## B4SiO8 (C2/m), (010) face, from the bulk band edges
ML-DFT (r2SCAN) results
ionization potential: 8.01 eV

## Li13P4N10Br3 (Fm-3m), (111) face, from the bulk band edges
ML-DFT (r2SCAN) results
ionization potential: 4.84 eV